ML estimates for possibly hypothetical materials (not simulated directly)

ML-DFT (r2SCAN) predicts that an YIr<sub>2</sub>/silicon(100) stack has an interfacial energy σ of -0.2 J/m^2. ML-DFT (r2SCAN) gives AuZn on In2AsP(001) an interfacial energy σ of 0.6 J/m^2. ML-DFT (r2SCAN) predicts that Cr on InP(001) has an interfacial energy σ of 0.9 J/m^2. ML-DFT (r2SCAN) gives a trimolybdenum silicide/aluminum nitride (0001) stack an interfacial energy σ of 2.6 J/m^2. ML-DFT (r2SCAN) predicts that a TaRu/gallium phosphide (100) stack has an interfacial energy σ of 0.6 J/m^2. ML-DFT (r2SCAN) predicts that a lanthanum monosulfide/Ga<sub>2</sub>AsSb(110) stack has an interfacial energy σ of 0.5 J/m^2. ML-DFT (r2SCAN) gives CoGa3 on ZnTe(001) an interfacial energy σ of 0.8 J/m^2. ML-DFT (r2SCAN) gives a WNi<sub>4</sub>/β-Ga<sub>2</sub>O<sub>3</sub>(-201) stack an interfacial energy σ of 2.1 J/m^2. ML-DFT (r2SCAN) gives a vanadium disilicide/gallium antimonide (100) stack an interfacial energy σ of 1.7 J/m^2. ML-DFT (r2SCAN) predicts that an YGa<sub>2</sub>/zinc telluride (001) stack has an interfacial energy σ of 0.0 J/m^2. ML-DFT (r2SCAN) gives a rhodium dioxide/InAlP<sub>2</sub>(110) stack an interfacial energy σ of -5.3 J/m^2. ML-DFT (r2SCAN) predicts that Mg on AlAs(110) has an interfacial energy σ of 0.1 J/m^2.